Estimates, from a fitted model

For each compound: ML-estimated band gap [eV]; ML-estimated linear thermal expansion coefficient [10⁻⁶/K]; ML-estimated Debye temperature Θ_D [K]; ML-estimated bulk modulus [gigapascals]
Ba5Zr2N6 is 1.64, 11.6, 258, 65
Ba6Lu2Ti4O17 is 3.67, 9.4, 419, 119
EuCuS3Cl is 1.43, 14.6, 234, 46.1
NdZrVO6 is 3.17, 6.2, 425, 117
HgCr2S3.4Te0.6 is 1.01, 7.5, 225, 83
Sr3Nb3GaO12 is 3.99, 10.3, 432, 125
GdDy(SbO4)2 is 4.03, 7.0, 398, 149
FeBr0.05I1.95 is 4.76, 21.4, 136, 18.9